formula  space group  case  functional  remark  result
CaSb₂Cl₁₂  C2  -  ML-r²SCAN+rVV10  without LO-TO splitting  highest Γ-point phonon frequency 364 cm⁻¹
a-Hf₀.₆₆B₀.₁₈Li₀.₁₆O₁.₆₇  -  -  ML-r²SCAN+rVV10  a learned potential made the glass  mass density 7.74 g/cm³
C₁₃H₈Cl₃NO  P1̄  -  ML-r²SCAN+rVV10  -  effective mass (holes) 7.6 m0
LaGaO₃(100) covered by Au(111)  -  -  ML-r²SCAN+rVV10  this method failed a lab check  work of separation W_sep 0.84 J m⁻²
SrCa₂Cd₂As₂Se₂  R3̄m  -  ML-r²SCANh  -  estimated band gap 1.82 eV
Na₂ZnTi₂S₆  Fdd2  -  ML-r²SCAN and r²SCAN+rVV10  -  static k value 16.2
BaO(001) covered by Au(001)  -  -  ML-r²SCAN+rVV10  this method failed a lab check  work of separation W_sep 0.86 J m⁻²
Fr3NbS4  P-43m  interstitial S  ML-HSE  further charges may be stable  (0/+1) defect level above the top of the valence band 0.35 eV